Estimates for ideal, clean interfaces

When the orthorhombic VB(010)/rhombohedral HgIn(11-20) interface is calculated with estimated r2SCAN+rVV10, the separation work is 2.85 J m⁻².

We ran estimated r2SCAN+rVV10 on the NiAl(110)/Na2O(111) (antifluorite structure) interface (remark: this method failed a lab check: a work of adhesion's change between two substrates) and found that its ideal work of separation (W_sep) is 0.6 J m⁻².

We ran estimated r2SCAN+rVV10 on the anti-ThCr2Si2-type La2BiO2(101)/CrB-type NiB(111) interface and found that its separation work is 1.9 J m⁻².

When the tetragonal AgGaS2(110)/tetragonal CdSiAs2(110) interface is calculated with estimated r2SCAN+rVV10, the separation work is 0.82 J m⁻².

We ran estimated r2SCAN+rVV10 on the monoclinic TaTe2(20-1)/monoclinic NbTe2(20-1) interface and found that its separation work is 0.43 J m⁻².

We ran estimated r2SCAN+rVV10 on Cmcm YGe3(010) on P63/mmc Os(10-10) and found that its separation work is 4.48 J m⁻².

We ran estimated r2SCAN+rVV10 on the monoclinic LaNbO4(010)/orthorhombic GdAlO3(001) interface and found that its separation work is 1.4 J m⁻².

When the tetragonal Nb5Te4(110)/hexagonal TiB2(0001) interface is calculated with estimated r2SCAN+rVV10, the separation work is 2.78 J m⁻².

We ran estimated r2SCAN+rVV10 on P4/mmm NbIr(100) on P42/mnm RuIn3(001) (remark: this method failed a lab check: work of separation) and found that its separation work is 3.4 J m⁻².

We ran estimated r2SCAN+rVV10 on the orthorhombic Bi2TeO6(010)/tetragonal BaSrTi2O6(110) [perovskite (100)] interface and found that its separation work is 1.61 J m⁻².

We ran estimated r2SCAN+rVV10 on the hexagonal MoP(0001)/orthorhombic Ca2SnO4(010) interface (remark: this method failed a lab check: work of separation) and found that its separation work is 3.65 J m⁻².

We ran estimated r2SCAN+rVV10 on the Pd(001)/KCl(001) (rock salt structure) interface (remark: this method failed a lab check: a work of adhesion's change between two substrates) and found that its ideal work of separation (W_sep) is 0.56 J m⁻².